Neural-network predictions for materials that may not exist:

Calculations on the amorphous Si$_{0.8}$Zn$_{0.2}$O$_{1.8}$/Ge heterojunction with ML-r2SCAN with hybrid band edges (remark: a learned potential made the glass; this method failed a lab check) yield an electron barrier of 3.5 eV.

With ML-r2SCAN with hybrid band edges, we obtain for the amorphous Ti$_{0.8}$P$_{0.2}$O$_{2.1}$/MoSe$_{2}$ monolayer heterojunction (remark: a learned potential made the glass; this method failed a lab check) an electron barrier of 0.1 eV.

With ML-r2SCAN with hybrid band edges, we obtain for the amorphous Ti$_{0.6}$In$_{0.4}$O$_{1.8}$/GaN heterojunction (remark: a learned potential made the glass; this method failed a lab check) an electron barrier of 0.4 eV.

With ML-r2SCAN with hybrid band edges, we obtain for the amorphous Ge$_{0.7}$Zr$_{0.3}$O$_{2}$/MoS$_{2}$ monolayer heterojunction (remark: a learned potential made the glass; this method failed a lab check) an electron barrier of 1.2 eV.

Calculations on the amorphous Ni$_{0.9}$Si$_{0.1}$O$_{1.1}$/4H-SiC heterojunction with ML-r2SCAN with hybrid band edges (remark: a learned potential made the glass; this method failed a lab check) yield an electron barrier of 0.5 eV.

Calculations on the amorphous Al$_{0.8}$B$_{0.2}$O$_{1.5}$/WSe$_{2}$ monolayer heterojunction with ML-r2SCAN with hybrid band edges (remark: a learned potential made the glass; this method failed a lab check) yield an electron barrier of 1.6 eV.

Calculations on the amorphous PTaO$_{5}$/3C-SiC heterojunction with ML-r2SCAN with hybrid band edges (remark: a learned potential made the glass; this method failed a lab check) yield an electron barrier of 1.8 eV.

Calculations on the amorphous Nb$_{0.9}$Al$_{0.1}$O$_{2.4}$/4H-SiC heterojunction with ML-r2SCAN with hybrid band edges (remark: a learned potential made the glass; this method failed a lab check) yield an electron barrier of -0.2 eV.

With ML-r2SCAN with hybrid band edges, we obtain for the amorphous Al$_{0.6}$Ta$_{0.4}$O$_{1.9}$/GaP heterojunction (remark: a learned potential made the glass; this method failed a lab check) an electron barrier of 1.3 eV.

Calculations on amorphous B2Sr2O5 on GaN with ML-r2SCAN with hybrid band edges (remark: a learned potential made the glass; this method failed a lab check) yield an electron barrier of 2.3 eV.

Calculations on the amorphous AlSmO$_{3}$/Si$_{3}$Ge heterojunction with ML-r2SCAN with hybrid band edges (remark: a learned potential made the glass; this method failed a lab check; 4f levels left out) yield an electron barrier of 2.1 eV.

With ML-r2SCAN with hybrid band edges, we obtain for amorphous Nb0.9Sc0.1O2.4 on Si3Ge (remark: a learned potential made the glass; this method failed a lab check) an electron barrier of 0.4 eV.